Approximate values: calculated results with some random noise added.

With approximate hybrid DFT (HSE06), the transition level below conduction band (+1/0) for the La_Ca–O_F pair in fluorite calcium fluoride is about 6.35 eV.
With the approximate DFT (r2SCAN) functional, the binding energy (positive if they attract) (C_Si(0) + O_N(0) → C_Si–O_N(0)) for C on Si's site next to O on N's site in beta-Si3N4 (P63/m) (remark: the host may rearrange around O_N(0)) works out to 2.50 eV.
System: the Na_Cd–P_Te pair in zinc blende cadmium telluride (remark: the host may rearrange around Na_Cd–P_Te(0); a lower state of Na_Cd–P_Te(0) may be missing); functional: approximate hybrid DFT (HSE06); transition level below conduction band (0/-1): about 0.95 eV.
For the segregation energy (from the interior of Si) for interstitial F at the Ge/Si(111) interface (1.95×10¹⁴ cm⁻²) (remark: another sort of site lies lower), the approximate DFT (r2SCAN) value is 0.02 eV.
In this work, the migration barrier (in all three dimensions) for Ti migration by the interstitial mechanism in MgO (Fm-3m, rock-salt, charge +4) (remark: In r2SCAN another form that isn't compact lies up to 0.3 eV below the one that the barrier counts from) at the approximate DFT (r2SCAN) level is 2.41 eV.
Approximate hybrid DFT (HSE06) puts the migration barrier (within the (0 0 1) plane) for Zn migration by the interstitial mechanism in MoS2 (P63/mmc, bulk 2H, charge +2) at 0.38 eV.
Within the approximate hybrid DFT (HSE06) approximation, the binding energy (positive if they attract) (between neutral defects) for the V_Ca–V_Ca pair in cubic calcium fluoride (remark: the host may rearrange around v_Ca–v_Ca(0); the host may rearrange around v_Ca(0)) takes the value 1.2 eV.
